Rough figures, taken from calculations and perturbed at random.

Here the E_seg,min for the Be impurity in Cu at T = 400 K is given by approximate r²SCAN as about -0.46 eV.
In the case of the Te impurity in Ag at T = 800 K, the E_seg,min from approximate r²SCAN is -0.58 eV.
Entry for the Ti impurity in Ru at T = 650 K: approximate r²SCAN E_seg,min = about -0.32 eV.
Within the approximate r²SCAN approximation, the E_seg,min for the Mn impurity in Ag at T = 450 K takes the value about 0.00 eV.
If approximate r²SCAN is used for the H impurity in Al at T = 800 K, the resulting E_seg,min is -0.4 eV.
